PtNa3F7 (Cm, no. 8) by ML-r2SCAN => maximum phonon wavenumber 633 cm-1
Sn3Al16La11 (Immm, no. 71) by ML-r2SCAN => elastic modulus c11 120 GPa
Sr2SnGePb4O14 (Pm) by ML-r2SCAN => D_calc 7.65 g/cc
Cr2Cd2O5 (C2/c) by ML-r2SCAN => largest atom-resolved magnetic moment 2.28 μB
Pt4Zn3Fe9 (Pm-3m, no. 221) by ML-r2SCAN => abs((N_↑ − N_↓)/(N_↑ + N_↓)) at EF 51.3 %
Ga2InZn6 (Immm, no. 71) by ML-r2SCAN => DOS at the Fermi level 0.303 per eV per atom
Ga4Pd2NiTi (R-3m, no. 166) by ML-r2SCAN => interband ε2 at 2 eV 18.2
Al4MgSc5 (P4/mmm, no. 123) by ML-r2SCAN => interband ε2 at 1.5 eV 34.6
Ag2GeO3 (Pcca), at 300 K by ML-r2SCAN => median mean free path of heat-carrying phonons 4.1 nm
Li2MnNb2C (Cmcm, no. 63) by ML-r2SCAN => abs((N_↑ − N_↓)/(N_↑ + N_↓)) at EF 0.0 %
HfAlYCaO6 (P-1, no. 2) by ML-r²SCAN shifted to the HSE06 gap => double refraction for 589 nm light 0.033
Al2Ca3As4 (C2/c, no. 15), substitutional chromium impurity at the aluminum site, growth conditions most conducive to defect formation by ML-r²SCAN with HSE06 band edges (remark: further charges may be stable) => defect formation energy of the +2 charge state for EF at the valence band edge 0.85 eV